These calculated values have been blurred a little, so none is exact

compound & system & method & (+1/0) thermodynamic transition level below the conduction band edge [eV] \\
\hline
4H-SiC & ($\mathrm{Si_{C}}$ + $\mathrm{C_{Si}}$) complex & approximate HSE06 & 2.99 \\